Properties predicted by machine learning for possibly hypothetical materials:

C32H16I2N8Sn (No. 2) was studied in ML-r2SCAN+rVV10, where its hole effective mass equals 3.1 m0.